Machine-learning estimates, not calculations

Task: estimate the ML-predicted r2SCAN+rVV10 result for C2/m TaAs2(20-1) on I4/mcm Hf2Si(101).
Answer: interfacial work of separation 2.9 J/m²

Task: estimate the ML-predicted r2SCAN+rVV10 result for cubic FeS₂(100) with a hexagonal CuAlO₂(10-10) overlayer.
Answer: interfacial work of separation 0.5 J/m²

Q: What does ML-predicted r2SCAN+rVV10 give for hexagonal BaAgP(0001) with a hexagonal Ti(10-11) overlayer (remark: this method failed a lab check: work of separation)?
A: The interfacial work of separation is 0.8 J/m².

Q: What does ML-predicted r2SCAN+rVV10 give for monoclinic Cu₂SiS₃(010) with an orthorhombic FeAl₆(001) overlayer (remark: this method failed a lab check: work of separation)?
A: The interfacial work of separation is 1.2 J/m².

Task: estimate the ML-predicted r2SCAN+rVV10 result for tetragonal ZnF₂(100) with an orthorhombic RuB₂(100) overlayer (remark: this method failed a lab check: work of separation).
Answer: interfacial work of separation 1.3 J/m²

Task: estimate the ML-predicted r2SCAN+rVV10 result for cubic AlSb(110) with a cubic K₂S(110) overlayer.
Answer: interfacial work of separation 0.6 J/m²

Task: estimate the ML-predicted r2SCAN+rVV10 result for cubic YZn(100) with a tetragonal Mo₂B(001) overlayer.
Answer: interfacial work of separation 4 J/m²

Q: What does ML-predicted r2SCAN+rVV10 give for trigonal PtTe₂(0001) with a cubic VH₂(110) overlayer?
A: The interfacial work of separation is 1.2 J/m².

Task: estimate the ML-predicted r2SCAN+rVV10 result for orthorhombic Cu₃Sn(100) with a cubic Ni(100) overlayer.
Answer: interfacial work of separation 3.7 J/m²

Task: estimate the ML-predicted r2SCAN+rVV10 result for hexagonal MoTe₂(0001) with a cubic PrCd(111) overlayer (remark: this method failed a lab check: work of separation).
Answer: interfacial work of separation 1.1 J/m²

Q: What does ML-predicted r2SCAN+rVV10 give for trigonal BaZnO₂(01-12) with a tetragonal Ba₂ZrO₄(001) overlayer?
A: The interfacial work of separation is 0.8 J/m².

Task: estimate the ML-predicted r2SCAN+rVV10 result for cubic Na₃OCl(100) with a hexagonal BeO(11-20) overlayer.
Answer: interfacial work of separation 1.5 J/m²

Task: estimate the ML-predicted r2SCAN+rVV10 result for hexagonal Re(10-10) with a cubic MgPd(110) overlayer.
Answer: interfacial work of separation 3.3 J/m²

Q: What does ML-predicted r2SCAN+rVV10 give for cubic Rb₂S(111) with an orthorhombic Na₂PtO₂(011) overlayer?
A: The interfacial work of separation is 0.5 J/m².

Q: What does ML-predicted r2SCAN+rVV10 give for tetragonal NbGa₃(101) with a cubic Ir(110) overlayer?
A: The interfacial work of separation is 4.7 J/m².

Q: What does ML-predicted r2SCAN+rVV10 give for Y(0001) on Si-ended W5Si3(110) (W5Si3 structure) (remark: this method has passed no lab check, and failed one on pairs that react)?
A: The interfacial work of separation is 3.1 J/m².

Task: estimate the ML-predicted r2SCAN+rVV10 result for cubic K₂Te(110) with a cubic CoGa(110) overlayer (remark: this method failed a lab check: work of separation).
Answer: interfacial work of separation 0.7 J/m²

Q: What does ML-predicted r2SCAN+rVV10 give for orthorhombic LaGaO₃(001) with a trigonal Si₃N₄(10-10) overlayer?
A: The interfacial work of separation is 3 J/m².

Q: What does ML-predicted r2SCAN+rVV10 give for hexagonal WSe₂(0001) with a cubic Co(100) overlayer (remark: this method failed a lab check: work of separation)?
A: The interfacial work of separation is 1 J/m².

Q: What does ML-predicted r2SCAN+rVV10 give for tetragonal BiOF(001) with a cubic TmMg(100) overlayer (remark: this method failed a lab check: work of separation)?
A: The interfacial work of separation is 2.5 J/m².

Task: estimate the ML-predicted r2SCAN+rVV10 result for orthorhombic Zr₂Se(100) with a cubic Nb(100) overlayer.
Answer: interfacial work of separation 2.7 J/m²

Q: What does ML-predicted r2SCAN+rVV10 give for tetragonal CaHBr(001) with a cubic HfPdSn(100) overlayer?
A: The interfacial work of separation is 0.4 J/m².

Q: What does ML-predicted r2SCAN+rVV10 give for orthorhombic CrB(021) with a cubic YPd₃(111) overlayer?
A: The interfacial work of separation is 4.3 J/m².

Q: What does ML-predicted r2SCAN+rVV10 give for W(110) [Im-3m] with a hexagonal VB₂(10-12) overlayer?
A: The interfacial work of separation is 5 J/m².